Estimated by a model fitted to DFT

Pm-3m CuAu3(110) on P3121 GeO2(10-10) by ML-r2SCAN+rVV10 (remark: this method failed a lab check: work of separation) → W_sep 1.96 J/m2
orthorhombic Ir2Si(010)/rhombohedral NaLuS2(10-14) junction by ML-r2SCAN+rVV10 (remark: this method failed a lab check: work of separation) → W_sep 1.22 J/m2
antifluorite Ir2P(110)/cubic ScNiBi(110) junction by ML-r2SCAN+rVV10 (remark: this method failed a lab check: work of separation) → W_sep 2.74 J/m2
hexagonal WC(10-10)/tetragonal CdGeAs2(100) junction by ML-r2SCAN+rVV10 (remark: this method failed a lab check: work of separation) → W_sep 1.76 J/m2
L12 ThRh3(111)/tetragonal Pd4S(100) junction by ML-r2SCAN+rVV10 → W_sep 3.65 J/m2
P6/mmm BaAg5(10-10) on R-3m NaHF2(11-20) by ML-r2SCAN+rVV10 (remark: this method failed a lab check: work of separation) → W_sep 0.51 J/m2
orthorhombic NiGe(001)/hexagonal Be(10-10) junction by ML-r2SCAN+rVV10 → W_sep 2.38 J/m2
NaCl-type LaBi(100)/hexagonal MoP(10-11) junction by ML-r2SCAN+rVV10 → W_sep 1.86 J/m2
P42/mnm TaO2(100) on Im-3m W(111) by ML-r2SCAN+rVV10 → W_sep 2.3 J/m2
trigonal Ti6O(10-10)/cubic PdCu3(111) junction by ML-r2SCAN+rVV10 → W_sep 3.64 J/m2
tetragonal Ga2AsP(112) [zincblende (110)]/orthorhombic LaGaO3(001) junction by ML-r2SCAN+rVV10 → W_sep 1.52 J/m2
tetragonal PdHg(101)/rhombohedral Bi3Se4(0001) junction by ML-r2SCAN+rVV10 → W_sep 0.64 J/m2
tetragonal Mo3B2(100)/cubic Fe4N(100) junction by ML-r2SCAN+rVV10 → W_sep 5.9 J/m2
D8m V5Si3(100)/hexagonal Ti2InN(10-10) junction by ML-r2SCAN+rVV10 → W_sep 2.44 J/m2
tetragonal PbClF(001)/rhombohedral LiCoO2(10-14) junction by ML-r2SCAN+rVV10 → W_sep 0.48 J/m2
cubic LaS(100)/hexagonal Tc(0001) junction by ML-r2SCAN+rVV10 → W_sep 2.1 J/m2
tetragonal TiAl3(112)/cubic BaZrO3(100) junction by ML-r2SCAN+rVV10 (remark: this method failed a lab check: work of separation) → W_sep 1.15 J/m2
rhombohedral Sr2NBr(10-14)/tetragonal BaTiO3(210) junction by ML-r2SCAN+rVV10 → W_sep 2.23 J/m2
spinel ZnRh2O4(110)/cubic ZnGa2O4(110) junction by ML-r2SCAN+rVV10 → W_sep 4.56 J/m2
hexagonal Ru(0001)/hexagonal PtSn(10-10) junction by ML-r2SCAN+rVV10 → W_sep 2.63 J/m2
P4/mmm TaRu(111) on C2/m Ni3Sn4(100) by ML-r2SCAN+rVV10 → W_sep 3.95 J/m2
CuPd(110)/C-terminated Ti3AlC(111) stack by ML-r2SCAN+rVV10 (remark: this method has passed no lab check, and failed one on pairs that react) → W_sep 3.82 J/m2
H-phase Ti2AlN(10-10)/CrVO4-type InVO4(010) junction by ML-r2SCAN+rVV10 (remark: this method failed a lab check: work of separation) → W_sep 1.88 J/m2
cubic MgAl2O4(110)/cubic SnTe(110) junction by ML-r2SCAN+rVV10 → W_sep 0.56 J/m2
cubic BaSe(100)/monoclinic BiVO4(010) junction by ML-r2SCAN+rVV10 → W_sep 0.57 J/m2
TiAl(101)/Mo-terminated Mo3Si(001) stack by ML-r2SCAN+rVV10 (remark: this method has passed no lab check, and failed one on pairs that react) → W_sep 3.65 J/m2
tetragonal TiAl3(001)/orthorhombic Na2S5(011) junction by ML-r2SCAN+rVV10 (remark: this method failed a lab check: work of separation) → W_sep 2.43 J/m2
I41/amd YSi2(001) on I-4 ZnAl2Se4(100) by ML-r2SCAN+rVV10 (remark: this method failed a lab check: work of separation) → W_sep 0.55 J/m2
P-6m2 WC(10-10) on F-43m ScNiSb(110) by ML-r2SCAN+rVV10 (remark: this method failed a lab check: work of separation) → W_sep 3.09 J/m2
cubic Rb2SnCl6(111)/hexagonal SrIn2P2(0001) junction by ML-r2SCAN+rVV10 → W_sep 1.04 J/m2
cubic BaNbO3(100)/NaCl-type NdN(100) junction by ML-r2SCAN+rVV10 (remark: this method failed a lab check: work of separation) → W_sep 1.85 J/m2
Pm-3m TiRe(110) on Fm-3m TiC(100) by ML-r2SCAN+rVV10 → W_sep 4.7 J/m2